Task: estimate the ML-HSE06 result for BSr3(PO4)6 in R3.
Answer: estimated energy gap 0.8 eV

Q: What does an ML model of an optimally tuned hybrid with spin-orbit coupling give for NaLa2Pt2TaO10 in P4mm?
A: The estimated energy gap is 2.1 eV.